Estimated by a model fitted to DFT

ML-estimated r²SCAN+rVV10 predicts that cubic Ag(110) deposited on cubic Co₂MnSn(110) has a work of separation W_sep of 2.4 J/m².
ML-estimated r²SCAN+rVV10 gives hexagonal NbSi₂(0001) deposited on hexagonal Sc₅Ge₃(0001) a work of separation W_sep of 3.02 J/m².
ML-estimated r²SCAN+rVV10 predicts that cubic Ta(110) deposited on cubic YPtSb(110) (remark: this method failed a lab check: work of separation) has a work of separation W_sep of 3.37 J/m².
ML-estimated r²SCAN+rVV10 gives tetragonal MnPd(101) deposited on orthorhombic MoO₃(100) (remark: this method failed a lab check: work of separation) a work of separation W_sep of 1.82 J/m².
ML-estimated r²SCAN+rVV10 predicts that Pm-3m VTc(111) on F-43m InP(110) (remark: this method failed a lab check: work of separation) has a work of separation W_sep of 2.88 J/m².
ML-estimated r²SCAN+rVV10 gives Pnma Co2Si(001) on Fm-3m HfN(100) a work of separation W_sep of 2.98 J/m².
ML-estimated r²SCAN+rVV10 gives orthorhombic AuSn₄(110) deposited on orthorhombic AgCd₂GaS₄(100) (remark: this method failed a lab check: work of separation) a work of separation W_sep of 0.79 J/m².
ML-estimated r²SCAN+rVV10 predicts that P42/nmc HgI2(001) on Ia-3 Sc2O3(100) has a work of separation W_sep of 0.8 J/m².
ML-estimated r²SCAN+rVV10 predicts that hexagonal Ru(101̄0) deposited on hexagonal AlTi₄N₃(0001) has a work of separation W_sep of 6.18 J/m².
ML-estimated r²SCAN+rVV10 predicts that R-3c Al2O3(01-12) on P-3m1 BaMg2P2(10-11) has a work of separation W_sep of 0.84 J/m².
ML-estimated r²SCAN+rVV10 gives cubic Mo(100) deposited on cubic Li₃Sb(100) (remark: this method failed a lab check: work of separation) a work of separation W_sep of 2.14 J/m².
ML-estimated r²SCAN+rVV10 gives cubic Xe(110) deposited on tetragonal AlInAs₂(001) [zincblende (100)] a work of separation W_sep of 0.17 J/m².
ML-estimated r²SCAN+rVV10 predicts that Fm-3m Al(110) on Ibam Ba2ZnSb2(010) (remark: this method failed a lab check: work of separation) has a work of separation W_sep of 0.75 J/m².
ML-estimated r²SCAN+rVV10 gives Fm-3m Au(110) on Pnnm PtGe2(101) a work of separation W_sep of 2.02 J/m².
ML-estimated r²SCAN+rVV10 gives hexagonal YB₂(101̄1) deposited on cubic Rb₂O(110) (remark: this method failed a lab check: work of separation) a work of separation W_sep of 1.44 J/m².
ML-estimated r²SCAN+rVV10 predicts that I4/mmm ZrAl3(001) on Fm-3m ErSb(100) has a work of separation W_sep of 1.48 J/m².
ML-estimated r²SCAN+rVV10 predicts that monoclinic Bi₂Ti₄O₁₁(100) deposited on cubic BaO(100) has a work of separation W_sep of 0.76 J/m².
ML-estimated r²SCAN+rVV10 predicts that tetragonal Ba₂ZrO₄(001) deposited on rhombohedral KNdS₂(0001) has a work of separation W_sep of 0.32 J/m².
ML-estimated r²SCAN+rVV10 predicts that cubic LaNi₂(110) deposited on hexagonal Ti(0001) has a work of separation W_sep of 3.73 J/m².
ML-estimated r²SCAN+rVV10 gives rhombohedral Sb₂Te₂Se(0001) deposited on orthorhombic Cd₂GeAs₄(100) a work of separation W_sep of 0.35 J/m².
ML-estimated r²SCAN+rVV10 predicts that monoclinic NbTe₂(201̄) deposited on hexagonal Ru(0001) has a work of separation W_sep of 1.92 J/m².
ML-estimated r²SCAN+rVV10 gives Pm-3m BaNbO3(100) on Pa-3 PtAs2(100) (remark: this method failed a lab check: work of separation) a work of separation W_sep of 1.83 J/m².
ML-estimated r²SCAN+rVV10 predicts that orthorhombic FeAl₃Si₂(001) deposited on cubic YbIn(100) has a work of separation W_sep of 2.38 J/m².
ML-estimated r²SCAN+rVV10 predicts that W(100) [Im3̄m] deposited on cubic Ti₃InN(111) has a work of separation W_sep of 4.73 J/m².
ML-estimated r²SCAN+rVV10 predicts that Fd-3m YRh2(110) on F-43m CuI(110) (remark: this method failed a lab check: work of separation) has a work of separation W_sep of 1.69 J/m².
ML-estimated r²SCAN+rVV10 predicts that cubic TbZn(111) deposited on hexagonal CdSe(0001)B (remark: this method failed a lab check: work of separation) has a work of separation W_sep of 2.46 J/m².
ML-estimated r²SCAN+rVV10 predicts that tetragonal Nb₄N₅(100) deposited on orthorhombic PtSi(011) has a work of separation W_sep of 1.94 J/m².
ML-estimated r²SCAN+rVV10 predicts that R-3 BaSnF6(11-20) on P-3m1 Tm2O2S(0001) has a work of separation W_sep of 0.78 J/m².
ML-estimated r²SCAN+rVV10 predicts that Pbcn Rh2S3(010) on F-43m CdS(110) has a work of separation W_sep of 0.86 J/m².
ML-estimated r²SCAN+rVV10 gives Cmcm Zr3AlN(001) on Fm-3m Rh(110) a work of separation W_sep of 5.12 J/m².
ML-estimated r²SCAN+rVV10 gives cubic YPd₃(111) deposited on cubic Au(110) a work of separation W_sep of 2.76 J/m².
ML-estimated r²SCAN+rVV10 gives hexagonal NbAu₂(112̄0) deposited on tetragonal Ba₂ZnN₂(101) (remark: this method failed a lab check: work of separation) a work of separation W_sep of 0.93 J/m².